Surrogate-model predictions

Q: What does estimated r2SCAN meta-GGA give for Ru diffusing interstitially in zinc-blende ZnS (F-43m, cubic) (q=+1)?
A: The migration barrier is 0.64 eV.

Q: What does ML-estimated HSE06 hybrid DFT give for the complex formed by substitutional Hf on the W site and substitutional Re on the W site in 2H-tungsten diselenide?
A: The E$_{bind}$ (($\mathrm{Hf_{W}}$–$\mathrm{Re_{W}}$)[1-] from $\mathrm{Hf_{W}}$[2-] + $\mathrm{Re_{W}}$[1+], positive means attraction) is 0.87 eV.

Task: estimate the ML-estimated HSE06 hybrid DFT result for In on Zn's site next to Mo on Zn's site in wurtzite ZnO (P63mc) (remark: shallow levels aren't counted).
Answer: ε(3+/2+) − E$_{v}$ 1.42 eV

Q: What does ML-estimated HSE06 hybrid DFT give for Be on C's site next to In on C's site in 3C-SiC (F-43m) (remark: shallow levels aren't counted)?
A: The acceptor ionization energy (0/1-) is 1.39 eV.

Q: What does ML-estimated HSE06 hybrid DFT give for the complex formed by substitutional Na on the Al site and substitutional Zn on the Al site in wurtzite aluminum nitride (P6$_{3}$mc, hexagonal) (remark: shallow levels aren't counted)?
A: The ε(1+/0) − E$_{v}$ is 0.39 eV.

Q: What does ML-estimated HSE06 hybrid DFT give for the complex formed by substitutional Ti on the Ga site and the Ni interstitial in beta-gallium oxide (C2/m, monoclinic)?
A: The E$_{bind}$ (($\mathrm{Ti_{Ga}}$–$\mathrm{Ni_{i}}$)[1+] from $\mathrm{Ti_{Ga}}$[1+] + $\mathrm{Ni_{i}}$[0], positive means attraction) is 0.13 eV.

Q: What does ML-estimated HSE06 hybrid DFT give for the complex formed by substitutional Re on the Ga site and substitutional W on the Ga site in zinc-blende gallium arsenide (F-43m, cubic) (remark: shallow levels aren't counted)?
A: The ε(2+/1+) − E$_{v}$ is 0.44 eV.

Q: What does ML-predicted HSE06 hybrid DFT give for the complex formed by substitutional Lu on the Zr site and substitutional Ta on the Hf site in ordered Hf$_{0.5}$Zr$_{0.5}$O$_{2}$ (Pc, monoclinic) (an ordered alloy) (remark: shallow levels aren't counted)?
A: The ε(1+/0) − E$_{v}$ is 0.46 eV.

Task: estimate the estimated HSE06 hybrid DFT result for Be on Al's site next to Li on Al's site in α-Al2O3 (R-3c).
Answer: E$_{bind}$ (($\mathrm{Be_{Al}}$–$\mathrm{Li_{Al}}$)[2-] from $\mathrm{Be_{Al}}$[1-] + $\mathrm{Li_{Al}}$[1-], positive means attraction) 0.16 eV

Task: estimate the ML-predicted HSE06 hybrid DFT result for the complex formed by substitutional F on the As site and the Fe interstitial in cubic boron arsenide.
Answer: E$_{bind}$ (($\mathrm{F_{As}}$–$\mathrm{Fe_{i}}$)[1-] from $\mathrm{F_{As}}$[1-] + $\mathrm{Fe_{i}}$[0], positive means attraction) 1.98 eV

Q: What does surrogate HSE06 hybrid DFT give for the complex formed by substitutional Cu on the Ga site and substitutional P on the N site in wurtzite gallium nitride?
A: The E$_{bind}$ (($\mathrm{Cu_{Ga}}$–$\mathrm{P_{N}}$)[2+] from $\mathrm{Cu_{Ga}}$[0] + $\mathrm{P_{N}}$[1+] + h⁺, positive means attraction) is 2.04 eV.

Q: What does ML-predicted HSE06 hybrid DFT give for the complex formed by substitutional Se on the O site and the F interstitial in alpha-quartz silica (remark: shallow levels aren't counted)?
A: The ε(2+/1+) − E$_{v}$ is 0.36 eV.

Q: What does ML-predicted HSE06 hybrid DFT give for C on O's site next to interstitial Mn in cubic Sc2O3 (Ia-3) (remark: shallow levels aren't counted)?
A: The acceptor ionization energy (0/1-) is 3.7 eV.

Q: What does surrogate HSE06 hybrid DFT give for the complex formed by substitutional C on the O site and substitutional Fe on the Hf site in polar orthorhombic hafnium oxide (Pca2$_{1}$, orthorhombic)?
A: The E$_{bind}$ (($\mathrm{C_{O}}$–$\mathrm{Fe_{Hf}}$)[3-] from $\mathrm{C_{O}}$[2-] + $\mathrm{Fe_{Hf}}$[1-], positive means attraction) is -0.03 eV.

Task: estimate the estimated HSE06 hybrid DFT result for the complex formed by substitutional Al on the Zn site and the Cr interstitial in IGZO (P2/m, monoclinic) (an ordered alloy).
Answer: E$_{bind}$ (E$_{F}$ at the VBM, positive means attraction) -1.39 eV

Task: estimate the surrogate HSE06 hybrid DFT result for the complex formed by substitutional Nb on the Zr site and the Na interstitial in monoclinic zirconia (remark: shallow levels aren't counted).
Answer: ε(1+/0) − E$_{v}$ 4.14 eV

Q: What does ML-HSE06 hybrid DFT give for the complex formed by substitutional B on the Sr site and substitutional Ga on the Sr site in antiferrodistortive strontium titanate (remark: shallow levels aren't counted)?
A: The ε(2+/0) − E$_{v}$ is 3.09 eV.

Q: What does ML-HSE06 hybrid DFT give for the complex formed by S at a substitutional site and the Be interstitial in carbon (Fd-3m, cubic)?
A: The E$_{bind}$ (E$_{F}$ at midgap, positive means attraction) is 0.44 eV.

Task: estimate the ML-estimated HSE06 hybrid DFT result for the complex formed by substitutional As on the N site and substitutional Mg on the Si site in beta-silicon nitride.
Answer: E$_{bind}$ (($\mathrm{As_{N}}$–$\mathrm{Mg_{Si}}$)[0] from $\mathrm{As_{N}}$[1+] + $\mathrm{Mg_{Si}}$[1-], positive means attraction) 2.61 eV

Task: estimate the estimated HSE06 hybrid DFT result for the complex formed by substitutional Ca on the Al site and the Cr interstitial in rhombohedral lanthanum aluminate (R-3c, rhombohedral).
Answer: E$_{bind}$ (($\mathrm{Ca_{Al}}$–$\mathrm{Cr_{i}}$)[2+] from $\mathrm{Ca_{Al}}$[1-] + $\mathrm{Cr_{i}}$[3+], positive means attraction) 0.86 eV

Task: estimate the ML-HSE06 hybrid DFT result for W on Si's site next to a vacancy of Si in ZrSiO4 (I41/amd).
Answer: E$_{bind}$ (($\mathrm{W_{Si}}$–$\mathrm{V_{Si}}$)[4-] from $\mathrm{W_{Si}}$[0] + $\mathrm{V_{Si}}$[4-], positive means attraction) 0.33 eV

Q: What does ML-predicted HSE06 hybrid DFT give for the complex formed by the Ni interstitial and the vanadium interstitial in diamond cubic silicon (Fd-3m, cubic)?
A: The E$_{bind}$ (($\mathrm{Ni_{i}}$–$\mathrm{vanadium_{i}}$)[1+] from $\mathrm{Ni_{i}}$[0] + $\mathrm{vanadium_{i}}$[1+], positive means attraction) is 0.33 eV.

Task: estimate the ML-r2SCAN meta-GGA result for N diffusing interstitially in orthorhombic yttrium fluoride (Pnma, orthorhombic) (q=-1).
Answer: migration barrier 0.85 eV

Q: What does ML-estimated HSE06 hybrid DFT give for the complex formed by substitutional P on the O site and substitutional S on the O site in disilicon dinitride oxide (Cmc2$_{1}$, orthorhombic)?
A: The E$_{bind}$ (E$_{F}$ at the VBM, positive means attraction) is 0.39 eV.